About these data: all values are estimated by a machine-learned model of the named method and are neither calculated nor measured. Some random noise has been added.

Method: surrogate HSE06; property: binding energy (separated minus paired, all defects neutral); structure: the nearest-neighbour pair of H on the O sublattice and the H_O substitutional defect in ZnO; value: about -0.1 eV.
The table lists the surrogate HSE06 binding energy (neutral pair relative to its separate neutral parts, positive if bound) for the nearest-neighbour pair of an added Li atom on top of the layer and a single Au adatom in monolayer WSe2 as about 2.02 eV.
In the case of the Mo interstitial in the first coordination shell of an interstitial Pt atom in ZrO2 (P21/c) (remark: all defects neutral), the pairwise binding energy from surrogate HSE06 is 0.28 eV.
Here the binding energy (drop in energy from two distant neutral defects to one neutral pair) for substitutional Na on the Zr site and substitutional H on the O site on neighbouring sites in monoclinic ZrO2 is given by surrogate HSE06 as about 2.6 eV.
Note on HfO2 (Pca21) with a single P atom replacing Hf sitting right next to the Hf monovacancy: binding energy (drop in energy from two distant neutral defects to one neutral pair) with surrogate HSE06 is 5.23 eV.
Surrogate HSE06 defect-pair binding energy for a pair of adjacent defects in zinc-blende ZnTe comprising substitutional Hf on the Zn site and one H atom in an interstitial position (remark: all defects neutral): 1.9 eV.
As for the Cl-on-F substitution adjacent to the Pd-on-Ca substitution in fluorite CaF2, the binding energy (cost of moving the two defects far apart, all species neutral) with surrogate HSE06 comes out at 0.69 eV.
The defect binding energy (pair and separate parts all uncharged, positive means bound) for the nearest-neighbour pair of the P_Al substitutional defect and Bi substituting for O in LaAlO3, according to surrogate HSE06, is about 4.01 eV.
The surrogate HSE06 result for the pair binding energy (energy of the isolated neutral defects minus that of the neutral pair) of the first-neighbour pair formed by a single O vacancy and the S_O substitutional defect in quartz-type GeO2 is 0.53 eV.
For the pair binding strength (energy by which the neutral pair lies below its separate neutral constituents) for a complex of one H atom in an interstitial position and the Al interstitial at nearest-neighbour separation in anatase TiO2, the surrogate HSE06 value is 0.5 eV.
In the surrogate HSE06 description of the 1NN complex of the Mg_Zn substitutional defect with a vacancy on the Zn sublattice in zinc-blende ZnS, the binding energy (neutral pair relative to its separate neutral parts, positive if bound) is 1.03 eV.
Our surrogate HSE06 estimate of the neutral-pair binding energy (positive when the pair is more stable than its separate neutral parts) for bixbyite Sc2O3 containing one Si atom in place of a host O atom and one Pd atom in an interstitial position as nearest neighbours is 4.5 eV.
